Within ML-r2SCAN with HSE06 band edges, O on As's site in ZnAs2 (P43212) (remark: further charges may be stable) is found to have a (+/0) charge transition level above the VBM of 0.73 eV.

Mg6Li4Ge5N10 (I4/mmm) was studied in ML-r2SCAN, quasi-harmonic to first order, where its direction-averaged linear expansion coefficient α_L(300 K) computed with the r2SCAN functional equals 10.5 10⁻⁶/K.

Heusler InTiPd2 was studied in ML-r2SCAN, quasi-harmonic to first order, where its direction-averaged linear expansion coefficient α_L(300 K) computed with the r2SCAN functional equals 13.7 10⁻⁶/K.

GaMgAgTe3 (I-42d) (temperature: 300) was studied in ML-r2SCAN+rVV10, where its isotope-pure κ_ph at T = 300 K, averaged over directions (BTE, r2SCAN) equals 1.83 W m⁻¹ K⁻¹.

Within ML-r2SCAN+rVV10, NdPrTe2 (P-3m1) is found to have a bulk modulus B of 62 GPa.

the Pt2Sn3–Ga2AsSb(001) interface was studied in ML-r2SCAN with HSE06 band edges (remark: this method failed a lab check), where its electron injection barrier equals 0.21 eV.

Within ML-r2SCAN, In3BiPb2S8 (Pm) is found to have a valence-band hole effective mass of 0.89 m₀.

CH7N5O3 (Pbca) was studied in ML-PBEsol+U, where its electronic dielectric constant equals 2.67.